Surrogate-model predictions

Crystal; Method; Remark; Work of separation [J/m²]
C (111) [Fd3̄m] covered by Ti₂O (011̄1) [P3̄m1]; ML-predicted r2SCAN+rVV10; this method failed a lab check: work of separation; 5.34
P21212 Pd7Se4(010) on I4/mmm TiGa3(001); ML-predicted r2SCAN+rVV10; -; 2.73